compound; method; remark; Young's modulus [GPa]
amorphous Zn38Sb36Bi26 oxide; ML-r²SCAN+rVV10; a learned potential made the glass; 69